# A fitted model's guesses for known or invented materials

Q: What does ML-r2SCAN+rVV10 with HSE06 band edges give for R-3c calcium carbonate (10-14) on top of I4/mmm Ca4P2O(101)?
A: The VBO (film relative to the substrate) is -3.8 eV.